Estimated by a model fitted to DFT

compound	method	work of separation [J/m²]
Sc2C(0001) [P-3m1]/TaAs2(20-1) [C2/m] interface	ML-estimated r2SCAN+rVV10	3.37